| crystal | symmetry | system | theory | remark | result |
|---|---|---|---|---|---|
| Mg3V2O5 | Immm | - | ML-r2SCAN+U+rVV10 | - | predicted change in band gap per unit volumetric strain -5.7 eV |
| TbDySc₂Rh₂Au₂ | #216 | - | ML-DFT-PBEsol | - | N(E_F) 0.58 per eV per atom |
| molybdenum iron phosphide (MoFeP) | #62 | - | ML-DFT (r2SCAN) | - | largest phonon band gap 42 cm⁻¹ |
| barium scandium sulfide (BaSc₂S₄) | #62 | - | ML-DFT (r2SCAN) | - | ν of the strongest IR band 215 cm⁻¹ |
| TiCoNiRh | Pmmm | - | ML-DFT (r2SCAN) | - | fraction of daylight transmitted by a 10-nm-thick film 7.8 % |
| Mg-Se-Sb glass (35 at.% Se and 21 at.% Sb, balance Mg) | - | - | ML-r2SCAN+rVV10 | a learned potential made the glass | bond length averaged over all bonds 2.61 Å |
| ordered Hg₀.₅Cd₀.₂₅Zn₀.₂₅Se | #111 | at 300 K | ML-DFT (r2SCAN) | - | median phonon scattering time for heat-carrying modes 3.6 ps |
| lanthanum zinc iridium arsenide (La₂ZnIr₃As₄) | #194 | - | ML-DFT (r2SCAN) | - | 12 component of the elastic stiffness tensor in Voigt notation 114 GPa |